A fitted model's guesses for real and hypothetical materials (not first-principles results)

[ML-r2SCAN meta-GGA] Sc15Ge15Pd2Ru3 [P3m1, trigonal], (11-20)-oriented surface: work function = 3.86 eV
[ML-r2SCAN meta-GGA] NaAc3GeSe3 [Pm-3m, cubic]: bulk modulus = 53 GPa
[ML-r2SCAN+rVV10] RuAl(110) on TaN-terminated Ta2N(10−11) (ε-Fe2N structure) (remark: this method failed a lab check): work of separation = 3.33 J m-2
[ML-HSE06 hybrid DFT] K2NbO2F3 [Pnma, orthorhombic], O vacancy defect (remark: further charges may be stable): donor level (+/0) above E_v = 4.08 eV
[ML-r2SCANh] KIn5S7 [P21/m, monoclinic]: estimated band gap = 2.01 eV
[ML-r2SCAN meta-GGA] Ca6Nb4Al18Cu3Pd3 [Amm2, orthorhombic]: formation enthalpy = -0.45 eV per atom
[ML-r2SCAN+rVV10 with HSE06 band edges] monolayer Bi2Se3 on Fe(100) (remark: this method failed a lab check): electron barrier height = -0.52 eV
[ML-HSE06+SOC] Ga0.4375Al0.5625Sb/Ga0.5625Al0.4375Sb interface, coherently strained to (110)-oriented MgS0.5Te0.5 (remark: this method failed a lab check): valence band offset of Al0.5625Ga0.4375Sb with respect to Al0.4375Ga0.5625Sb = -0.05 eV
[ML-r2SCAN meta-GGA] Mn5NiCo3 [P2/m, monoclinic], (210)-oriented surface: surface energy σ = 2.25 J m-2
[ML-r2SCAN meta-GGA] V4LaC2 [Cmcm, orthorhombic]: estimated band gap = 0.00 eV
[ML-r2SCAN meta-GGA] Ca2Gd2O5 [Pnma, orthorhombic], (100)-oriented surface, from the bulk band edges: E_vac − E_VBM = 4.45 eV
[ML-r2SCAN+rVV10] F-43m TiNiSn(110) on Cmc21 Si2N2O(110) (remark: this method failed a lab check): work of separation = 2.11 J m-2
[ML-HSE06 hybrid DFT] Gd2PN4 [Amm2]: estimated band gap = 0.20 eV
[ML-r2SCAN meta-GGA] In8IrAl [P4/m], (121) surface: adsorption energy E_ads of F at the r2SCAN level = -1.28 eV
[ML-HSE06 with spin-orbit coupling where it matters, averaged at 300 K, over all directions] ZrGeO3 [R-3, rhombohedral], carriers: holes: average effective mass of holes with the HSE06 hybrid functional = 0.61 m_e
[ML-r2SCAN+rVV10] In4AlC6 [Pnma, orthorhombic]: bulk modulus = 89 GPa
[ML-HSE06 hybrid DFT] Cs3AgS [P63/mmc]: estimated band gap = 2.11 eV
[ML-r2SCAN+rVV10] SiScF6 [R-3, rhombohedral], (01-12)-oriented surface: E_vac − E_VBM = 5.63 eV
[ML-r2SCAN and HSE06] lithium fluoride [Pnma, orthorhombic]: static dielectric constant = 7.6
[ML-r2SCAN with HSE06 band edges] SrMn2AsP [I4mm], La on Sr's site (remark: further charges may be stable): donor level (+/0) above E_v = 1.17 eV
[ML-r2SCAN+rVV10 with HSE06 band edges] Mg2NF(001) grown on BaMg2Sb2(0001), coincidence cell 2: valence band offset of Mg2NF with respect to BaMg2Sb2 = -1.59 eV
[ML-r2SCAN+rVV10 with HSE06 band edges] KPrS2(10-14) grown on Ba3P4(100) (remark: 4f levels left out): valence band offset of KPrS2 with respect to Ba3P4 = -1.58 eV
[ML-HSE06 hybrid DFT] a-GeSbTeS (atomic ratio Ge:Sb:Te:S = 28:13:54:5) (remark: a learned potential made the glass): estimated gap without tail states = 1.28 eV
[ML-r2SCAN meta-GGA] ZrAl3 on N-terminated diamond(111): interface energy = 4.26 J m-2
[ML-r2SCAN meta-GGA] thorium sesquiselenide [Pnma, orthorhombic]: unscreened plasma frequency = 1.80 eV
[ML-r2SCAN+rVV10] a-Hf–Si–Y–O (19.5 at.% Hf, 9.2 at.% Si, 5.5 at.% Y and 65.8 at.% O) (remark: a learned potential made the glass): Young's modulus = 117 GPa
[ML-r2SCAN with HSE06's shift] a-Si–Ba–O–N (34.2 at.% Si, 8 at.% Ba, 20.2 at.% O and 37.5 at.% N) (remark: a learned potential made the glass; this method failed a lab check): estimated E_g (Tauc) = 4.47 eV
[ML-r2SCAN with HSE06's shift] a-GeSbSe (atomic ratio Ge:Sb:Se = 48:15:37) (remark: a learned potential made the glass; this method failed a lab check): estimated E_g (Tauc) = 0.51 eV
[ML-HSE06 hybrid DFT] a-Si–Ta–Y–O (18.8 at.% Si, 11.1 at.% Ta, 1.9 at.% Y and 68.2 at.% O) (remark: a learned potential made the glass): estimated E_g including tail states = 5.15 eV
[ML-r2SCAN meta-GGA] a-In–Ga–Bi–O (19.2 at.% In, 12.4 at.% Ga, 8.4 at.% Bi and 60 at.% O) (remark: a learned potential made the glass): ε(0) = 17.3
[ML-r2SCAN meta-GGA] Y7Nb2In10 [P3, trigonal]: unscreened plasma frequency = 1.98 eV
[ML-r2SCAN meta-GGA] Ni2TiSi [Pnma, orthorhombic], (011)-oriented surface: surface energy σ = 2.30 J m-2